Estimates, from a fitted model

Columns: ML-estimated formation energy [eV/atom]; ML-estimated polycrystalline bulk modulus [GPa]; ML-estimated Young modulus [GPa]; ML-estimated Debye temperature [K]
PO2: -2.17 25.5 43.7 350
GdO3Tm: -3.87 151 194 400
AgCa4ClO4: -2.76 78 92 380
As6Bi4S15Se6: -0.20 23.6 32.9 180
Cu2S7Sb2 (C2/c): -0.24 34.0 48.5 240
TbCeSF4: -3.96 90 115 340
YF2: -3.74 85 98 390
CuAs0.95V0.05O5.5H4: -1.14 41.3 60 390
H4MgSr (Cmc2_1): -0.45 42.9 75 470
HoW2: 0.00 171 180 260
H2O5SSr: -1.98 47.3 51 360
H3V5O14 (P31m): -2.05 48.6 76 420
KAl2F7: -3.77 69 111 530
Al2La2O7Sr: -3.62 160 237 550
Ag3NbSe2: -0.36 75 68 190
Cr0.8Fe0.2: 0.09 199 278 550